Estimated by a model fitted to DFT

formula  method  remark  result
hexagonal Ho(101̄1)/hexagonal Li₃P(0001) junction  ML-estimated r²SCAN+rVV10  this method failed a lab check: work of separation  work of interfacial separation 1.16 J m⁻²
tetragonal FeNi(101)/cubic Mg₃NF₃(100) junction  ML-estimated r²SCAN+rVV10  this method failed a lab check: work of separation  work of interfacial separation 1.68 J m⁻²
I-42d CuGaTe2(110) on I-42d CuInSe2(110)  ML-estimated r²SCAN+rVV10  -  work of interfacial separation 1.01 J m⁻²
Pm-3m AuZn(110) on P4/nmm InBi(001)  ML-estimated r²SCAN+rVV10  -  work of interfacial separation 0.91 J m⁻²
P-3m1 TiTe2(0001) on I-4 Zr3Te(101)  ML-estimated r²SCAN+rVV10  -  work of interfacial separation 1.22 J m⁻²
bcc W(111)/orthorhombic BiTi₈O₇(010) junction  ML-estimated r²SCAN+rVV10  -  work of interfacial separation 3.29 J m⁻²
film of Ag(001) on Ti₂N(110)  ML-estimated r²SCAN+rVV10  this method has passed no lab check, and failed one on pairs that react  work of separation (WoS) 2.55 J m⁻²
C2/m CuAl(11-2) on Pm-3m TmAu(110)  ML-estimated r²SCAN+rVV10  -  work of interfacial separation 2.54 J m⁻²
film of Cd(0001) on Mo₂N(101)  ML-estimated r²SCAN+rVV10  this method has passed no lab check, and failed one on pairs that react  work of separation (WoS) 1.77 J m⁻²
Cmcm TiSi2(021) on P63/mmc Hf(10-11)  ML-estimated r²SCAN+rVV10  -  work of interfacial separation 4.2 J m⁻²
orthorhombic NiSi(001)/orthorhombic Pd₃Te₂(021) junction  ML-estimated r²SCAN+rVV10  -  work of interfacial separation 2.54 J m⁻²
cubic CoSi(100)/cubic Mo₃Si(100) junction  ML-estimated r²SCAN+rVV10  -  work of interfacial separation 3.79 J m⁻²
tetragonal Ti₅Te₄(100)/orthorhombic Sr₃GeO(100) junction  ML-estimated r²SCAN+rVV10  this method failed a lab check: work of separation  work of interfacial separation 0.75 J m⁻²
Fm-3m Ir(110) on Fm-3m NiSi2(110)  ML-estimated r²SCAN+rVV10  -  work of interfacial separation 5 J m⁻²
β-WP₂(111)/orthorhombic YSi(010) junction  ML-estimated r²SCAN+rVV10  -  work of interfacial separation 2.39 J m⁻²
tetragonal WSi₂(001)/orthorhombic SrGd₂O₄(001) junction  ML-estimated r²SCAN+rVV10  this method failed a lab check: work of separation  work of interfacial separation 1.68 J m⁻²
B20 PdGa(100)/bcc Na(100) junction  ML-estimated r²SCAN+rVV10  -  work of interfacial separation 1.29 J m⁻²
P-62m TaN(11-20) on R3c Ag3AsS3(11-20)  ML-estimated r²SCAN+rVV10  this method failed a lab check: work of separation  work of interfacial separation 0.69 J m⁻²
WC-type ZrTe(112̄0)/trigonal Te(101̄0) junction  ML-estimated r²SCAN+rVV10  this method failed a lab check: work of separation  work of interfacial separation 0.97 J m⁻²
P63/mmc Nb2AlC(10-10) on I4/mcm W2B(101)  ML-estimated r²SCAN+rVV10  -  work of interfacial separation 3.34 J m⁻²
orthorhombic Cu₂GeTe₃(010)/orthorhombic GeS(001) junction  ML-estimated r²SCAN+rVV10  this method failed a lab check: work of separation  work of interfacial separation 0.32 J m⁻²
α-Pt₂Si(112)/cubic LaRu₂(100) junction  ML-estimated r²SCAN+rVV10  -  work of interfacial separation 3.26 J m⁻²
marcasite-type NiSb₂(010)/cubic ScPtSb(110) junction  ML-estimated r²SCAN+rVV10  this method failed a lab check: work of separation  work of interfacial separation 1.42 J m⁻²
stannite Cu₂CdGeTe₄(001)/marcasite-type OsSb₂(010) junction  ML-estimated r²SCAN+rVV10  -  work of interfacial separation 0.68 J m⁻²
F-43m ZnS(110) on P63mc GaN(11-20)  ML-estimated r²SCAN+rVV10  -  work of interfacial separation 0.64 J m⁻²
bcc Nb(100)/orthorhombic Hf₃AlN(001) junction  ML-estimated r²SCAN+rVV10  -  work of interfacial separation 3.96 J m⁻²
tetragonal TiGa₃(101)/hexagonal WC(112̄0) junction  ML-estimated r²SCAN+rVV10  -  work of interfacial separation 3.72 J m⁻²
bcc Nb(111)/cubic InSb(111)A junction  ML-estimated r²SCAN+rVV10  this method failed a lab check: work of separation  work of interfacial separation 2.72 J m⁻²
hcp Lu(101̄0)/cubic C(111) junction  ML-estimated r²SCAN+rVV10  this method failed a lab check: work of separation  work of interfacial separation 5.49 J m⁻²
monoclinic MoO₂(100)/rhombohedral IrF₃(101̄4) junction  ML-estimated r²SCAN+rVV10  this method failed a lab check: work of separation  work of interfacial separation 2.49 J m⁻²
hexagonal MgB₂(101̄0)/cubic ZrB₁₂(111) junction  ML-estimated r²SCAN+rVV10  -  work of interfacial separation 3.91 J m⁻²
film of CoAl(110) on Nb₂O₅(110)  ML-estimated r²SCAN+rVV10  this method failed a lab check: a work of adhesion's change between two substrates  work of separation (WoS) 1.24 J m⁻²